Machine-learning estimates, not calculations

We ran surrogate r2SCAN+rVV10 on the face-centered cubic Ni(110)/orthorhombic Cu<sub>2</sub>GeTe<sub>3</sub>(010) interface and found that its work of separation is 2.4 J/m².

When the hexagonal ScTe(10-13)/rhombohedral Pt<sub>3</sub>Te<sub>4</sub>(0001) interface is calculated with surrogate r2SCAN+rVV10, the work of separation is 1.34 J/m².

When the cubic ThN(100)/cubic VH<sub>2</sub>(111) interface is calculated with surrogate r2SCAN+rVV10, the work of separation is 1.98 J/m².

We ran surrogate r2SCAN+rVV10 on the cubic Fe(100)/tetragonal BaTe<sub>3</sub>(001) interface (remark: this method failed a lab check: work of separation) and found that its work of separation is 1.88 J/m².

When the A15 W(100)/CrB-type TaB(010) interface is calculated with surrogate r2SCAN+rVV10, the work of separation is 6.54 J/m².

When the cubic TaC(100)/cubic BaSe(100) interface is calculated with surrogate r2SCAN+rVV10 (remark: this method failed a lab check: work of separation), the work of separation is 0.7 J/m².

We ran surrogate r2SCAN+rVV10 on Fd-3m YIr2(111) on R-3m Ti8C5(0001) and found that its work of separation is 4.1 J/m².

When the tetragonal Ni<sub>3</sub>P(110)/tetragonal TaMoN(001) interface is calculated with surrogate r2SCAN+rVV10, the work of separation is 2.24 J/m².

We ran surrogate r2SCAN+rVV10 on an Ir3Ge7(110) [Im-3m]/RbLaS2(0001) [R-3m] stack (remark: this method failed a lab check: work of separation) and found that its work of separation is 0.33 J/m².

We ran surrogate r2SCAN+rVV10 on the CsCl-type VTc(100)/orthorhombic Zr<sub>3</sub>AlN(021) interface and found that its work of separation is 5.21 J/m².

We ran surrogate r2SCAN+rVV10 on the tetragonal Zr<sub>5</sub>Te<sub>4</sub>(110)/rhombohedral Bi<sub>4</sub>Se<sub>3</sub>(0001) interface and found that its work of separation is 0.69 J/m².

When the cubic Cu<sub>3</sub>NbS<sub>4</sub>(110)/cubic Mg<sub>2</sub>Sn(110) interface is calculated with surrogate r2SCAN+rVV10, the work of separation is 0.82 J/m².

When the tetragonal TiGa<sub>3</sub>(101)/orthorhombic Pd<sub>3</sub>Te<sub>2</sub>(021) interface is calculated with surrogate r2SCAN+rVV10, the work of separation is 2.47 J/m².

When the cubic LaZn(110)/tetragonal KAgO(110) interface is calculated with surrogate r2SCAN+rVV10 (remark: this method failed a lab check: work of separation), the work of separation is 1.6 J/m².

We ran surrogate r2SCAN+rVV10 on the tetragonal YPO<sub>4</sub>(100)/orthorhombic As<sub>2</sub>SO<sub>6</sub>(001) interface and found that its work of separation is 0.47 J/m².

We ran surrogate r2SCAN+rVV10 on the C49 HfGe<sub>2</sub>(001)/cubic HfW<sub>2</sub>(100) interface and found that its work of separation is 3.73 J/m².

When P-3m1 Ti2O(01-11) on C2/m Nb6C5(021) is calculated with surrogate r2SCAN+rVV10, the work of separation is 3.84 J/m².

We ran surrogate r2SCAN+rVV10 on the orthorhombic V<sub>2</sub>C(110)/hexagonal La(0001) interface and found that its work of separation is 2.84 J/m².

When F-43m ScPdSb(100) on Pm-3m CsBr(100) is calculated with surrogate r2SCAN+rVV10, the work of separation is 0.68 J/m².

When Im-3m Nb(100) on Pna21 ZnSiN2(100) is calculated with surrogate r2SCAN+rVV10 (remark: this method failed a lab check: work of separation), the work of separation is 2.9 J/m².

We ran surrogate r2SCAN+rVV10 on the trigonal Ge<sub>2</sub>As<sub>2</sub>Te<sub>5</sub>(0001)/orthorhombic Cd<sub>2</sub>GeAs<sub>4</sub>(100) interface and found that its work of separation is 0.49 J/m².

We ran surrogate r2SCAN+rVV10 on Pt(111) on N-ended Ta2N(0001) (ε-Fe2N structure) (remark: this method has passed no lab check, and failed one on pairs that react) and found that its work of separation is 2.52 J/m².

When the α-Al(100)/spinel ZnCr<sub>2</sub>O<sub>4</sub>(110) interface is calculated with surrogate r2SCAN+rVV10 (remark: this method failed a lab check: work of separation), the work of separation is 2.32 J/m².

We ran surrogate r2SCAN+rVV10 on R-3m BaNiF6(10-10) on P4/mmm K2PdCl4(001) and found that its work of separation is 0.62 J/m².